Calculated results with some random noise added

With approximate HSE06, we obtain for migration of the Al_{Si}–V_{Si} pair in 3C-CSi (2- charge state, unpaired electrons: 3) (remark: The lowest form has the vacancy as far from the guest as the definition allows, so they may repel, and be kept together only by the definition; If the spin changes on the way, to 1 unpaired electrons, the barrier in r2SCAN could be as low as 3.68 eV; If the spin changes on the way, to 1 unpaired electrons, the barrier in HSE06 could be as low as 3.61 eV) an Em (3D) of 3.85 eV.

Calculations on Na migration by the interstitial mechanism in AlN (space group P63mc) (wurtzite, charge +1) with approximate r2SCAN (remark: r2SCAN's barrier changed by +0.40 eV from the smaller supercell to the larger, so it may not be converged in the cell's size) yield a migration barrier within the (0 0 1) plane of 1.8 eV.

With approximate HSE06, we obtain for interstitial Mo diffusion in bixbyite O3Sc2 (2+ charge state, unpaired electrons: 2) an Em (3D) of 2.41 eV.

With approximate r2SCAN, we obtain for migration of the Cr_{Pt}–V_{Pt} pair in Pt (remark: In r2SCAN the guest polarises the host, so that the supercell has 14 Bohr magnetons at the lowest form, and 8 at the saddle) an Em (3D) of 1.55 eV.

With approximate HSE06, we obtain for Ni migration by the interstitial mechanism in BeO (space group P63mc) (wurtzite, charge 0) a migration barrier within the (0 0 1) plane of 0.31 eV.

Calculations on migration of the Ta_{Zr}–V_{Zr} pair in monoclinic O2Zr (3- charge state) with approximate r2SCAN yield a migration energy along [0 0 1] of 3.46 eV.

Calculations on migration of the Si_{Ga}–V_{Ga} pair in β-Ga2O3 (2- charge state) with approximate r2SCAN (remark: r2SCAN's barrier changed by +0.40 eV from the smaller supercell to the larger, so it may not be converged in the cell's size) yield a migration barrier within the (1 0 0) plane of 3.4 eV.

Calculations on interstitial K diffusion in GaP (1+ charge state) with approximate r2SCAN yield an Em (3D) of 1.43 eV.

With approximate r2SCAN, we obtain for interstitial Mo diffusion in TeZn (neutral charge state) (remark: The search reached its limit of time before it had tried every likely hop, so a lower path is likelier than usual; At the highest saddle the closed shell isn't the lowest electronic state; If the spin changes on the way, to 4 unpaired electrons, the barrier in r2SCAN could be as low as 0.58 eV; If the spin changes on the way, to 4 unpaired electrons, the barrier in HSE06 could be as low as 0.59 eV; If the spin changes on the way, to 2 unpaired electrons, the barrier in r2SCAN in the smaller cell could be as low as 1.16 eV) an Em (3D) of 2.13 eV.

Calculations on interstitial Si diffusion in orthorhombic F3Y (neutral charge state) with approximate r2SCAN yield a migration energy along [0 1 0] of 0.59 eV.

Calculations on interstitial Hf diffusion in GaSb (2+ charge state, unpaired electrons: 2) with approximate r2SCAN (remark: If the spin changes on the way, to 0 unpaired electrons, the barrier in r2SCAN could be as low as 1.38 eV) yield an Em (3D) of 1.95 eV.

With approximate HSE06, we obtain for interstitial Ti diffusion in GaN (2+ charge state, unpaired electrons: 2) (remark: If the spin changes on the way, to 0 unpaired electrons, the barrier in r2SCAN could be as low as 1.26 eV; If the spin changes on the way, to 0 unpaired electrons, the barrier in HSE06 could be as low as 1.52 eV) a migration barrier within the (0 0 1) plane of 2 eV.

Calculations on interstitial C diffusion in hexagonal La2O3 (4+ charge state) with approximate r2SCAN (remark: The lowest form's or the saddle's largest moves, in the smaller cell and then in HSE06, add up to over 0.8 Å, so HSE06's value is less sure) yield a migration barrier within the (0 0 1) plane of 1.22 eV.

Calculations on interstitial F diffusion in hexagonal BN (1- charge state) with approximate r2SCAN yield a migration barrier within the (0 0 1) plane of 0.56 eV.

Calculations on interstitial Sn diffusion in rutile GeO2 (4+ charge state) with approximate r2SCAN yield a migration energy along [0 1 0] of 1.47 eV.

Calculations on interstitial Ag diffusion in zinc blende AsB (1+ charge state) with approximate r2SCAN yield an Em (3D) of 1.15 eV.

Calculations on interstitial Pt diffusion in α-quartz O2Si (2+ charge state) with approximate HSE06 yield a migration energy along [0 0 1] of 0.87 eV.

Calculations on interstitial Cl diffusion in zircon-type HfO4Si (1- charge state) with approximate r2SCAN (remark: In r2SCAN a form with the displaced host atom further from the guest, or the host further rearranged, lies up to 0.6 eV below the lowest compact form) yield a migration energy along [0 0 1] of 0.17 eV.

Calculations on interstitial Au diffusion in bixbyite O3Y2 (1- charge state) with approximate HSE06 yield an Em (3D) of 1.37 eV.

Calculations on interstitial Co diffusion in OZn (2+ charge state, unpaired electrons: 3) with approximate r2SCAN yield a migration barrier within the (0 0 1) plane of 0.74 eV.

Calculations on migration of the Au_{Cu}–V_{Cu} pair in Cu with approximate r2SCAN yield an Em (3D) of 0.89 eV.

With approximate r2SCAN, we obtain for migration of the Pd_{Ni}–V_{Ni} pair in fluorite-type NiSi2 (remark: In r2SCAN the search met a form with two or more host atoms on other elements' sites, 2.0 eV under the path's top) an Em (3D) of 3.54 eV.

With approximate r2SCAN, we obtain for Cr migration by the vacancy mechanism in Mo (space group Im-3m) (bcc, on Mo's site, paired with a vacancy of Mo) an Em (3D) of 1.53 eV.

With approximate r2SCAN, we obtain for interstitial Zn diffusion in Ge (neutral charge state) (remark: At the lowest form or the saddle a carrier is only weakly bound, and spreads over much of the supercell) an Em (3D) of 0.34 eV.

Calculations on migration of the Zr_{Au}–V_{Au} pair in Au with approximate r2SCAN yield an Em (3D) of 1.12 eV.